Estimates, from a fitted model

compound | ML-estimated fundamental gap [electronvolts]
Ba6Na2Co2Mo2O17: 1.70
SmHCu4S9: 1.50
CdS0.75Te0.25: 1.84
Zn0.3Hg0.7Te: 0.28
K0.7Li0.3La2TaO6 (P2_1/c): 4.59
Na0.3Y1.7Er0.3O2.92: 5.89
KScTe2O6: 4.06
KNbCs2S4 (Fddd): 3.20
SnPb2O5: 1.93
Cd3ZrS2I6: 2.25
LuCsTe2: 2.48
La5P9: 0.65
Ge0.25Ru0.75Se2: 0.73
Ni5Cs3Br13: 2.26
RbSnS3: 2.28
Ba2.9Ni0.1MgTa2O9 (P-3m1): 4.10
Ti0.3W0.7S2: 0.97
CsK2P: 1.14
TbV2CeS8: 1.23
Ba2GeS2Se2 (P2_1/m): 2.68
CrSBr0.3Cl0.7: 1.50
Ba5As4: 0.68
ZnSr2O3: 4.15
BiClSe: 1.52
ErGeS3: 2.36
NiTm0.2Bi1.8O4: 2.63
HgCd6Cs4Br18: 3.54
PbTe0.45Se0.2975O0.0525S0.2: 0.40
CuLaBaSe3 (Cmcm): 2.11
Ga4SnO7: 4.02
CaV1.96P0.04Co3O9: 1.91
Bi0.6Al0.4AgW2O8 (P2/c): 2.95